Formula & Space group & System & Method & Remark & Result \\
\hline
Sc7Sb3Te6 & P-31m & - & ML-r2SCAN+rVV10 & - & shear modulus G 31.7 GPa \\
Ag$_3$Mg$_2$F$_7$ & I4/mmm & - & ML-r2SCAN+U & - & m$_e$* 0.51 m0 \\
ZnGa$_{12}$Bi$_3$Te$_{16}$As$_3$ & Cm & - & ML-r2SCAN+rVV10 & - & m$_e$* 0.33 m0 \\
Cd$_{0.875}$Zn$_{0.125}$Se/MgSe, strained to GaSb (001) & - & - & ML-HSE06 with spin–orbit coupling & this method failed a lab check & valence band offset (Zn$_{0.125}$Cd$_{0.875}$Se relative to MgSe) 0.72 eV \\
CaMn(AsO$_4$)$_2$ & C2/m & - & ML-r2SCAN+U & - & m$_e$* 13.3 m0 \\
amorphous Mg$_{32.6}$Sr$_{10.7}$Sc$_{5.4}$O$_{51.3}$ & - & - & ML-r2SCAN & a learned potential made the glass & predicted band gap (tail states included) 3.41 eV \\
CaPb$_6$F$_{12}$ & P1 & - & ML-r2SCAN & - & effective mass (holes) 5.4 m0 \\
LaHTe & P6$_3$/mmc & - & ML-r2SCAN & - & m$_e$* 0.39 m0 \\
CaSO$_4$ & Cmcm & - & ML-r2SCAN & without LO-TO splitting & highest phonon wavenumber at q = 0 (without LO–TO splitting) 1208 cm^-1 \\
Nb$_{15}$P$_4$Se$_8$ & I4/m & (110) face & ML-BEEF-vdW, on RPBE's structures & - & H adsorption energy (BEEF-vdW) 0.04 eV \\
Mg$_8$BeCd$_7$Ge$_{16}$As$_{32}$ & I-4 & - & ML-r2SCANh & - & predicted VBM–CBM gap 1.22 eV \\
Cs$_3$BiS$_3$ & P2$_1$3 & - & ML-r2SCAN & - & electronic contribution to the dielectric constant from r2SCAN 3.70 \\